Machine-learning estimates, not calculations

Compound, Functional, Work of separation [J/m²]
orthorhombic SrSn(010) with a hexagonal TaB2(10-11) overlayer, surrogate r2SCAN+rVV10, 1.17
rock-salt CdO(100) with a tetragonal BaTe2(112) overlayer, surrogate r2SCAN+rVV10, 0.78
Pnma SrY2O4(001) on Fm-3m RbBr(110), surrogate r2SCAN+rVV10, 0.45
hexagonal WN(0001) with a hexagonal LiPd(0001) overlayer, surrogate r2SCAN+rVV10, 5